Surrogate-model predictions

[ML-r²SCAN+rVV10] film of cubic Ir3Ge7(110) on tetragonal FePt(101): ideal work of separation (W_sep) = 2.76 J m-2
[ML-r²SCAN+rVV10] film of β-Ba2TiO4(10-1) on perovskite YCrO3(100): ideal work of separation (W_sep) = 1.77 J m-2
[ML-r²SCAN+rVV10] Fm-3m LiI(110) on Fm-3m K2SnCl6(110): ideal work of separation (W_sep) = 0.19 J m-2
[ML-r²SCAN+rVV10] film of CsCl-type PrCd(110) on tetragonal BaTe3(100) (remark: this method failed a lab check: work of separation): ideal work of separation (W_sep) = 1.82 J m-2
[ML-r²SCAN+rVV10] R-3c Al6Ge5(10-11) on Cmc21 Ge2ON2(100): ideal work of separation (W_sep) = 3.03 J m-2
[ML-r²SCAN+rVV10] Fm-3m LaTe(100) on Pm-3m ThRh3(100): ideal work of separation (W_sep) = 3 J m-2
[ML-r²SCAN+rVV10] film of TiSi2(010) [Cmcm] on rock-salt TbAs(100): ideal work of separation (W_sep) = 1.85 J m-2
[ML-r²SCAN+rVV10] P21/c Ca3WO6(10-1) on Fd-3m ZnGa2O4(110): ideal work of separation (W_sep) = 2.42 J m-2
[ML-r²SCAN+rVV10] I-42d CuInSe2(110) on F-43m LiAlSi(110): ideal work of separation (W_sep) = 1.54 J m-2
[ML-r²SCAN+rVV10] film of hexagonal Cd(10-10) on monoclinic Ni5Ge3(100): ideal work of separation (W_sep) = 2.35 J m-2
[ML-r²SCAN+rVV10] film of tetragonal PtS(101) on cubic MnS(100): ideal work of separation (W_sep) = 1.13 J m-2
[ML-r²SCAN+rVV10] film of bct Pa(101) on hexagonal NiSb(10-10): ideal work of separation (W_sep) = 2.98 J m-2